Output of a DFT surrogate for known or invented materials (not first-principles results)

ML-HSE06 with spin–orbit coupling predicts that the interface of AlSb with In<sub>0.875</sub>Al<sub>0.0625</sub>Ga<sub>0.0625</sub>As, strained to InSb (001) (remark: this method failed a lab check) has an electron barrier from the first layer into the second of -1.36 eV.